Surrogate-model predictions

K2UO4(001) (I4/mmm) covered by MoSi2(001) (I4/mmm) / estimated r2SCAN+rVV10 (remark: this method failed a lab check: work of separation) / W_sep 0.4 J/m²